Surrogate-model predictions

When an AgCd2GaS4(100)/MgTe2(110) stack is calculated with ML-predicted r²SCAN+rVV10, the work of separation is 0.64 J/m². We ran ML-predicted r²SCAN+rVV10 on a PdSb2(111)/HfS2(0001) stack (remark: this method failed a lab check: work of separation) and found that its work of separation is 0.82 J/m². When Fm-3m Co2MnSi(111) on Pm-3m NdB6(111) is calculated with ML-predicted r²SCAN+rVV10, the work of separation is 3.07 J/m². When Fd-3m SrPd2(110) on Fm-3m Rh(100) is calculated with ML-predicted r²SCAN+rVV10, the work of separation is 3.4 J/m². When a TaB2(10-11)/InPS4(100) stack is calculated with ML-predicted r²SCAN+rVV10 (remark: this method failed a lab check: work of separation), the work of separation is 1.19 J/m². We ran ML-predicted r²SCAN+rVV10 on a Fe(110)/MoN(10-11) stack and found that its work of separation is 3.8 J/m². We ran ML-predicted r²SCAN+rVV10 on a BaMoO3(100)/ScPt(110) stack and found that its work of separation is 2.12 J/m². When Bi(0001) on B-ended ScB2(0001) (aluminium diboride structure) is calculated with ML-predicted r²SCAN+rVV10 (remark: this method has passed no lab check, and failed one on pairs that react), the work of separation is 1.57 J/m². When a Hf3Ge2(100)/Au(100) stack is calculated with ML-predicted r²SCAN+rVV10, the work of separation is 3.55 J/m². We ran ML-predicted r²SCAN+rVV10 on the Zn(0001)/NbC(001) interface (remark: this method has passed no lab check, and failed one on pairs that react) and found that its work of separation is 1.5 J/m². We ran ML-predicted r²SCAN+rVV10 on the In(101)/Ti-ended CaTiO3(010) interface (remark: this method failed a lab check: a work of adhesion's change between two substrates) and found that its work of separation is 0.61 J/m². When I4/mmm BaO2(001) on I-42d CuAlTe2(001) is calculated with ML-predicted r²SCAN+rVV10, the work of separation is 0.48 J/m². When a CoSi2(111)/LaCd(110) stack is calculated with ML-predicted r²SCAN+rVV10, the work of separation is 2.71 J/m². We ran ML-predicted r²SCAN+rVV10 on P63/mmc C(0001) on Pm-3m VIr3(111) and found that its work of separation is 0.54 J/m². When a TmTl(110)/ScTaO4(010) stack is calculated with ML-predicted r²SCAN+rVV10 (remark: this method failed a lab check: work of separation), the work of separation is 1.61 J/m². We ran ML-predicted r²SCAN+rVV10 on a Mg(0001)/BaBr2(001) stack (remark: this method failed a lab check: work of separation) and found that its work of separation is 0.28 J/m².